USi2 in P6/mmm, (21-30) surface
functional: ML-r2SCAN
electron work function: 3.98 eV

Ac4Mn3CdSb4S4(109) surface in I4/mmm
functional: ML-r²SCAN+rVV10
electron work function: 3.54 eV

FeCo4Ir(210) surface in P4/mmm
functional: ML-r²SCAN+rVV10
electron work function: 4.73 eV

Pb3Ti3InTe8(11-20) surface in R-3m
functional: ML-r²SCAN+rVV10
electron work function: 4.34 eV